crystal, space group, theory, bulk modulus [GPa]
BiScSe3, No. 62, ML-r2SCAN+rVV10, 39.6